Machine-learning estimates, not calculations

[ML-estimated r2SCAN+rVV10] W(111) [Im-3m] grown on InSb(111)A [F-43m] (remark: this method failed a lab check: work of separation): work of separation per unit area = 2.87 J m-2
[ML-estimated r2SCAN+rVV10] P-6m2 MoP(10-11) on Fm-3m SrO(100) (remark: this method failed a lab check: work of separation): work of separation per unit area = 1.01 J m-2
[ML-estimated r2SCAN+rVV10] interface between Cu3Au(111) and V-terminated V3Si(001) (remark: this method has passed no lab check, and failed one on pairs that react): interface separation energy = 3.73 J m-2
[ML-estimated r2SCAN+rVV10] RuSi(110) [P213] grown on SnO2(100) [P42/mnm]: work of separation per unit area = 2.24 J m-2
[ML-estimated r2SCAN+rVV10] ScB2(11-20) [P6/mmm] grown on Tm2O2S(01-11) [P-3m1] (remark: this method failed a lab check: work of separation): work of separation per unit area = 1.96 J m-2
[ML-estimated r2SCAN+rVV10] Co2B(101) [I4/mcm] grown on SmRh(100) [Pm-3m]: work of separation per unit area = 4.14 J m-2
[ML-estimated r2SCAN+rVV10] P63/mmc Re(10-10) on I4/mmm OsAl2(001) (remark: this method failed a lab check: work of separation): work of separation per unit area = 3.85 J m-2
[ML-estimated r2SCAN+rVV10] interface between Ta(110) and NiSi(111) (remark: this method has passed no lab check, and failed one on pairs that react): interface separation energy = 4.45 J m-2
[ML-estimated r2SCAN+rVV10] Ag(100) [Fm-3m] grown on ScSb(100) [Fm-3m]: work of separation per unit area = 1.67 J m-2
[ML-estimated r2SCAN+rVV10] K3P(0001) [P63/mmc] grown on MgPdF6(0001) [R-3]: work of separation per unit area = 2.4 J m-2
[ML-estimated r2SCAN+rVV10] Sn(100) on ZrC(110) (rock salt structure) (remark: this method has passed no lab check, and failed one on pairs that react): interface separation energy = 2.69 J m-2
[ML-estimated r2SCAN+rVV10] CsHgF3(100) [Pm-3m] grown on LaOBr(001) [P4/nmm]: work of separation per unit area = 0.5 J m-2
[ML-estimated r2SCAN+rVV10] Fm-3m DyH2(111) on Pm-3m Sc3InN(100): work of separation per unit area = 1.66 J m-2
[ML-estimated r2SCAN+rVV10] NiB(010) [Cmcm] grown on Au2O3(010) [Fdd2] (remark: this method failed a lab check: work of separation): work of separation per unit area = 2.06 J m-2
[ML-estimated r2SCAN+rVV10] SiO2(001) [P41212] grown on TaON(100) [P21/c]: work of separation per unit area = 2.97 J m-2
[ML-estimated r2SCAN+rVV10] Nb2C(100) [Pnma] grown on Li(100) [Im-3m]: work of separation per unit area = 2.25 J m-2
[ML-estimated r2SCAN+rVV10] PbSe(110) [Fm-3m] grown on SrN2O6(110) [Pa-3]: work of separation per unit area = 0.24 J m-2
[ML-estimated r2SCAN+rVV10] TiRe(110) [Pm-3m] grown on Pd4Se(001) [P-421c]: work of separation per unit area = 4.79 J m-2
[ML-estimated r2SCAN+rVV10] LaRhO3(100) [Pnma] grown on InGaSb2(100) [P-4m2] [zincblende (110)]: work of separation per unit area = 1.59 J m-2
[ML-estimated r2SCAN+rVV10] interface between Cr(110) and B-terminated AlB2(0001) (remark: this method has passed no lab check, and failed one on pairs that react): interface separation energy = 4.79 J m-2
[ML-estimated r2SCAN+rVV10] YSe(100) [Fm-3m] grown on Na(100) [Im-3m]: work of separation per unit area = 0.46 J m-2
[ML-estimated r2SCAN+rVV10] Fm-3m YB12(100) on Pa-3 SrN2O6(100) (remark: this method failed a lab check: work of separation): work of separation per unit area = 1.63 J m-2
[ML-estimated r2SCAN+rVV10] NbN(10-10) [P-6m2] grown on RhTe(10-10) [P63/mmc]: work of separation per unit area = 0.45 J m-2
[ML-estimated r2SCAN+rVV10] Ni3Se2(01-12) [R32] grown on LaAlO3(10-14) [R-3c] (remark: this method failed a lab check: work of separation): work of separation per unit area = 0.86 J m-2
[ML-estimated r2SCAN+rVV10] Ca(100) [Fm-3m] grown on AlP(110) [F-43m] (remark: this method failed a lab check: work of separation): work of separation per unit area = 1.4 J m-2
[ML-estimated r2SCAN+rVV10] HgI2(001) [P42/nmc] grown on SrZrN2(10-14) [R-3m]: work of separation per unit area = 0.5 J m-2
[ML-estimated r2SCAN+rVV10] CaCN2(01-12) [R-3m] grown on Li2AgSb(110) [F-43m]: work of separation per unit area = 0.66 J m-2
[ML-estimated r2SCAN+rVV10] NbP(001) [I41md] grown on Bi2GeO5(100) [Cmc21] (remark: this method failed a lab check: work of separation): work of separation per unit area = 3.17 J m-2
[ML-estimated r2SCAN+rVV10] TaN(10-10) [P-6m2] grown on Mo2N(101) [I41/amd]: work of separation per unit area = 3.21 J m-2
[ML-estimated r2SCAN+rVV10] FeSn(0001) [P6/mmm] grown on Re(10-11) [P63/mmc]: work of separation per unit area = 4.82 J m-2
[ML-estimated r2SCAN+rVV10] I4/m Zr5Te4(110) on I41md NbAs(001): work of separation per unit area = 2.31 J m-2
[ML-estimated r2SCAN+rVV10] interface between Co(0001) and SrF2(111) (remark: this method failed a lab check: a work of adhesion's change between two substrates): interface separation energy = 0.47 J m-2